Surrogate-model predictions

GaAs, defect pair of strontium substituting for gallium and tungsten substituting for gallium (SrGa–WGa) by ML-estimated HSE06 (remark: shallow levels aren't counted) → ε(+1/0) − Ev 0.67 eV
quartz (SiO2) (#154), defect pair of arsenic substituting for oxygen and zinc substituting for silicon (AsO–ZnSi) by estimated HSE06 (remark: shallow levels aren't counted) → ε(+2/+1) − Ev 1.5 eV
alpha-quartz GeO2 (P3121), Br on O's site next to interstitial Mn by ML-estimated HSE06 (remark: shallow levels aren't counted) → ε(+3/+2) − Ev 2.14 eV
HfO2 (Pca21), C on Hf's site next to Mo on Hf's site by ML-predicted HSE06 (remark: shallow levels aren't counted) → ε(+3/+2) − Ev 0.61 eV